formula & method & mass density ρ$_{m}$ [g cm⁻³] \\
\hline
amorphous ruthenium-selenium-sulfur (32 at.% Ru, 51 at.% Se and 17 at.% S) & an ML model of a learned potential & 4.55 \\
amorphous Ge28Te66Se6 & an ML model of a learned potential & 5.22 \\
amorphous Sb30Si7Se43Te20 & an ML model of a learned potential & 4.97 \\
amorphous As91Ti9 oxide & an ML model of a learned potential & 3.57 \\
amorphous Si$_{17.8}$Ta$_{8.9}$Al$_{6.2}$O$_{67.1}$ & an ML model of a learned potential & 3.58 \\
amorphous gallium-antimony-selenium (8 at.% Ga, 44 at.% Sb and 48 at.% Se) & an ML model of a learned potential & 5.36 \\
amorphous Al$_{18.9}$Si$_{10.6}$Y$_{8.3}$O$_{62.1}$ & an ML model of a learned potential & 3.27 \\
amorphous Si$_{21.7}$La$_{13.9}$O$_{64.3}$ & an ML model of a learned potential & 4.00 \\
amorphous Si$_{26.6}$Al$_{9.4}$Y$_{1.5}$O$_{48.8}$N$_{13.8}$ & an ML model of a learned potential & 2.68 \\
amorphous gallium-germanium-antimony-selenium (8 at.% Ga, 9 at.% Ge, 5 at.% Sb and 78 at.% Se) & an ML model of a learned potential & 4.33 \\
amorphous S72Y21Ti7 oxynitride with 36% N & an ML model of a learned potential & 3.66 \\
amorphous Si$_{26.7}$Sc$_{8}$O$_{65.3}$ & an ML model of a learned potential & 2.44 \\
amorphous Ta$_{15}$Si$_{14.3}$Y$_{1.9}$O$_{68.8}$ & an ML model of a learned potential & 4.70 \\
amorphous germanium-silicon-tellurium (16 at.% Ge, 2 at.% Si and 82 at.% Te) & an ML model of a learned potential & 5.38 \\
amorphous germanium-arsenic-selenium (12 at.% Ge, 13 at.% As and 75 at.% Se) & an ML model of a learned potential & 4.06 \\
amorphous Si71Ta22Al7 oxynitride with 35% N & an ML model of a learned potential & 3.92 \\
amorphous Si$_{25.1}$Al$_{7.8}$La$_{6.3}$O$_{39.5}$N$_{21.3}$ & an ML model of a learned potential & 3.47 \\
amorphous Si$_{22.3}$Mg$_{8.2}$Y$_{6.7}$O$_{62.8}$ & an ML model of a learned potential & 2.97 \\
SiAlSrON glass (19.9 at.% Si, 14.2 at.% Al, 4.2 at.% Sr, 54.3 at.% O and 7.4 at.% N) & an ML model of a learned potential & 2.81 \\
amorphous gallium-germanium-arsenic-sulfur (20 at.% Ga, 31 at.% Ge, 5 at.% As and 44 at.% S) & an ML model of a learned potential & 3.78 \\
amorphous Si$_{21.7}$Al$_{9.1}$Y$_{8.7}$O$_{41.8}$N$_{18.8}$ & an ML model of a learned potential & 3.36 \\
amorphous La83As17 oxide & an ML model of a learned potential & 5.69 \\
amorphous Mg47Si29Hf16Ta8 oxide & an ML model of a learned potential & 4.12 \\
amorphous Si$_{26.7}$La$_{4.9}$Al$_{3.1}$O$_{65.3}$ & an ML model of a learned potential & 2.81 \\
amorphous germanium-silicon-sulfur (15 at.% Ge, 14 at.% Si and 71 at.% S) & an ML model of a learned potential & 1.94 \\
amorphous Si$_{12.5}$La$_{12.1}$Ta$_{11.1}$O$_{51.5}$N$_{12.9}$ & an ML model of a learned potential & 5.81 \\
amorphous Ta52Ge34Sc14 oxynitride with 40% N & an ML model of a learned potential & 6.09 \\
amorphous Si$_{20}$La$_{13.9}$Ti$_{1.8}$O$_{64.3}$ & an ML model of a learned potential & 4.06 \\
amorphous As28Sb11Te61 & an ML model of a learned potential & 5.66 \\
amorphous Al$_{15.3}$Y$_{14.6}$Si$_{8.4}$O$_{61.7}$ & an ML model of a learned potential & 3.75 \\
amorphous Si$_{18.4}$Ta$_{11.4}$Ti$_{3.7}$O$_{53.8}$N$_{12.6}$ & an ML model of a learned potential & 4.27 \\
amorphous germanium-arsenic-tellurium (40 at.% Ge, 34 at.% As and 26 at.% Te) & an ML model of a learned potential & 5.12 \\